The following values are all machine-learning estimates of the named functional's results, rather than calculations or measurements. Some random noise has been added.

The value we adopt for the ML-predicted DFT (r2SCAN) interface segregation energy of an interface between Hf and Si(110) containing the Fe_i defect (remark: an idealized interface) is -2.83 eV.
We consider the HfO2/Ge(100) heterointerface hosting substitutional tin on the Ge site (remark: an idealized interface; a learned potential made the glass), for which the ML-predicted DFT (r2SCAN) interfacial segregation energy (energy at the preferred interface site, taking the semiconductor interior as zero) is -0.3 eV.
With exchange and correlation described by ML-predicted DFT (r2SCAN), the segregation energy (final minus initial energy as the dopant leaves the semiconductor interior for the best interface site) for the Ni3Si/Ge(110) heterointerface hosting arsenic on the Ge sublattice (remark: an idealized interface) is -1.0 eV.
The interfacial dopant segregation energy for an extra aluminum atom between lattice sites at the interface that SiGe(100) forms with ZrIr2 (remark: an idealized interface), according to ML-predicted DFT (r2SCAN), is about -3.46 eV.
